Predictions of a model fitted to DFT for known or invented materials (not calculations):

[ML-r2SCAN meta-GGA] Pd4RhY5 [P4/mmm]: reflectivity (650 nm) = 59 %
[ML-r2SCAN+rVV10] Mg4AsP [Pm-3m]: reflectivity (650 nm) = 22 %